# A fitted model's guesses (not simulated directly)

Crystal; Space group; System; Theory; Remark; Result
C10H10O2S2; C2/c, #15; -; ML-r2SCAN+rVV10; -; E_form -0.15 eV atom⁻¹
MgS (100) on an Ag2GeO3 (001) substrate; -; -; ML-r2SCAN+rVV10 with HSE06 band edges; -; valence band offset Ev(film) − Ev(substrate) -0.02 eV
Sb5 W1 Zr10; I422, #97; -; ML-DFT (r2SCAN); -; shear elastic modulus 57 GPa
Hf1 Rh3; P63/mmc, #194; (0001) face; ML-DFT (r2SCAN); -; γ_surf 2.29 J/m^2
Co1 H18 N12 Os1 S6 Ti6; P-1, #2; -; ML-r2SCAN+rVV10; -; E_form -0.77 eV atom⁻¹
β-Al0.25In0.25Ga1.5O3/β-Ga1.5Al0.5O3 heterostructure grown on β-Al0.25Ga1.75O3(−201); -; -; an ML model of a dielectric-dependent hybrid+SOC; this method failed a lab check; valence band offset Ev(first layer) − Ev(second layer) 0.16 eV
B2 Cr1 Mn1; Amm2, #38; Mn diffusion via vacancies, path: the easiest; ML-r2SCAN on a learned potential's paths; -; migration barrier Em 2.95 eV
Ga1 Ni1 Sb1 Te3; P212121, #19; -; ML-DFT (r2SCAN); without LO-TO splitting; maximum zone-center phonon frequency (no LO-TO splitting) 235 cm^-1
Br24 Cs3 Pu4 Tl1; Pmma, #51; -; ML-r2SCAN+rVV10; -; estimated energy gap 0.41 eV
BaPtIn4; Cmcm; (010) surface; ML-DFT (r2SCAN); -; γ_surf 0.70 J/m^2
Cd5 Cl15 Cs2 Rb3; I-4, #82; -; ML-r2SCAN+rVV10; -; conduction-band effective mass 0.48 m₀
LaAlO3; Cmcm; Mg on La's site; ML-hybrid DFT (HSE06); further charges may be stable; trap level Et − Ev (0/-1) 0.94 eV
ZrRh3 (111) with a Nb2Se3 (10-1) overlayer; -; -; ML-r2SCAN+rVV10; this method failed a lab check; ideal work of separation (W_sep) 1.90 J/m^2
Ag1 Ge1 O4 Rh1; I-4, #82; -; ML-DFT (r2SCAN); -; bulk modulus B 83 GPa
Ba2 Cu2 Gd1 O8 Ta1; P4/mmm, #123; -; ML-DFT (r2SCAN); -; estimated energy gap 0.35 eV
Cr1 Fe4 La3 O15 Sr2; R3m, #160; -; ML-hybrid DFT (HSE06); -; estimated energy gap 1.16 eV
amorphous germanium-sulfur (21 at.% Ge and 79 at.% S); -; -; ML-r2SCAN+D3; a learned potential made the glass; form. energy -0.14 eV atom⁻¹
IrCuCdSiS4; I-4; Ir vacancy, in the growth that favours it most; ML-r2SCAN with HSE06 band edges; further charges may be stable; defect formation enthalpy with the Fermi energy at midgap 1.11 eV
Pt2Hf3O10; C2/m; Pt and O on each other's sites, charge: 0; ML-DFT (r2SCAN); -; antisite pair formation energy (nearby sites) 7.25 eV
amorphous Zn82Ga18 oxide; -; -; ML-DFT (r2SCAN); a learned potential made the glass; static dielectric constant 12.0
Ge1 In2 Mg1 N4; I-42m, #121; -; ML-DFT (r2SCAN); -; electronic part of the relative permittivity (εel) 6.03
Lu1 N4 Y3; Cmmm, #65; point defect Lu_N; ML-hybrid DFT (HSE06); further charges may be stable; trap level Et − Ev (+1/0) 0.97 eV
Al3 Mg5 Mn1 Ti1 W2; I-4m2, #119; neutral point defect V_Mg, Mg-rich chemical potentials; ML-DFT (r2SCAN); -; ΔEf 0.91 eV
KI (100) on a Ca3SiO (100) substrate; -; -; ML-r2SCAN+rVV10 with HSE06 band edges; -; valence band offset Ev(film) − Ev(substrate) -4.47 eV